Approximate values from a learned model for possibly hypothetical materials (not first-principles results).

MgRu2B in Cmcm, No. 63 by ML-DFT-r2SCAN → formation enthalpy -0.20 eV per atom